{"compound": "AlVO4", "space_group": "C2/c", "system": "(100) surface, from the bulk band edges", "method": "ML-DFT-HSE06", "valence band maximum below the vacuum level [eV]": 9.39}
{"compound": "Ti2ON2(110) slab", "space_group": "Cmc21", "system": "from the bulk band edges", "method": "ML-DFT-r2SCAN", "valence band maximum below the vacuum level [eV]": 6.05}
{"compound": "Cu2HgSiTe3S(130) slab", "space_group": "Cm", "system": "from the bulk band edges", "method": "ML-DFT-HSE06", "valence band maximum below the vacuum level [eV]": 5.29}
{"compound": "Ca3GaP4", "space_group": "I-4", "system": "(100) surface, from the bulk band edges", "method": "ML-r²SCAN+rVV10", "valence band maximum below the vacuum level [eV]": 4.04}
{"compound": "MgHg2Se3(010) slab", "space_group": "Cc", "system": "from the bulk band edges", "method": "ML-DFT-HSE06", "valence band maximum below the vacuum level [eV]": 6.23}
{"compound": "Rb4Fe2O5", "space_group": "P21/c", "system": "(10-2) surface, from the bulk band edges", "method": "ML-DFT-HSE06", "valence band maximum below the vacuum level [eV]": 3.81}
{"compound": "C4H14MnI8O6(121) slab", "space_group": "P-1", "system": "from the bulk band edges", "method": "ML-DFT-HSE06", "valence band maximum below the vacuum level [eV]": 5.93}
{"compound": "BaNp2O6(010) slab", "space_group": "C2221", "system": "from the bulk band edges", "method": "ML-DFT-HSE06", "valence band maximum below the vacuum level [eV]": 5.23}
{"compound": "La2CdSnO6(10-14) slab", "space_group": "R-3", "system": "from the bulk band edges", "method": "ML-DFT-r2SCAN", "valence band maximum below the vacuum level [eV]": 6.08}
{"compound": "NdTa3O9(001) slab", "space_group": "P21/m", "system": "from the bulk band edges", "method": "ML-DFT-HSE06", "remark": "4f levels left out", "valence band maximum below the vacuum level [eV]": 7.45}
{"compound": "Sr8Ru4WTeO24(11-1) slab", "space_group": "C2/m", "system": "from the bulk band edges", "method": "ML-DFT-HSE06", "valence band maximum below the vacuum level [eV]": 5.38}
{"compound": "gallium β-alumina (GaAl11O17)", "system": "(10-10) surface, from the bulk band edges", "method": "ML-DFT-HSE06", "valence band maximum below the vacuum level [eV]": 6.97}
{"compound": "Ra3In2P4(10-1) slab", "space_group": "C2/c", "system": "from the bulk band edges", "method": "ML-DFT-HSE06", "valence band maximum below the vacuum level [eV]": 3.68}
{"compound": "MnSiP5(110) slab", "space_group": "Cm", "system": "from the bulk band edges", "method": "ML-DFT-HSE06", "valence band maximum below the vacuum level [eV]": 5.52}
{"compound": "SrCa5As3O12F3", "space_group": "C2", "system": "(100) surface, from the bulk band edges", "method": "ML-DFT-r2SCAN", "valence band maximum below the vacuum level [eV]": 6.46}
{"compound": "C4H14Br2N2O(001) slab", "space_group": "C2/c", "system": "from the bulk band edges", "method": "ML-DFT-HSE06", "valence band maximum below the vacuum level [eV]": 6.78}
{"compound": "BaMgZn2O4(111) slab", "space_group": "Pmc21", "system": "from the bulk band edges", "method": "ML-DFT-r2SCAN", "valence band maximum below the vacuum level [eV]": 4.66}
{"compound": "CsMnP(001) slab", "space_group": "P4/nmm", "system": "from the bulk band edges", "method": "ML-DFT-HSE06", "valence band maximum below the vacuum level [eV]": 1.77}
{"compound": "BiTaSe4(001) slab", "space_group": "Pnna", "system": "from the bulk band edges", "method": "ML-DFT-r2SCAN", "valence band maximum below the vacuum level [eV]": 5.68}
{"compound": "Al2Mo3O12 (aluminum molybdate)", "space_group": "P-421m", "system": "(101) surface, from the bulk band edges", "method": "ML-DFT-r2SCAN", "valence band maximum below the vacuum level [eV]": 8.32}
{"compound": "RbTlCl4", "space_group": "Pnna", "system": "(001) surface, from the bulk band edges", "method": "ML-DFT-HSE06", "valence band maximum below the vacuum level [eV]": 8.48}
{"compound": "K3HgF7", "space_group": "Cm", "system": "(001) surface, from the bulk band edges", "method": "ML-DFT-HSE06", "valence band maximum below the vacuum level [eV]": 7.71}
{"compound": "HgTiO3 (mercury titanate)", "space_group": "P2/c", "system": "(010) surface, from the bulk band edges", "method": "ML-DFT-HSE06", "valence band maximum below the vacuum level [eV]": 7.56}
{"compound": "Nb2MoRuO10(102) slab", "space_group": "P21", "system": "from the bulk band edges", "method": "ML-DFT-HSE06", "valence band maximum below the vacuum level [eV]": 8.07}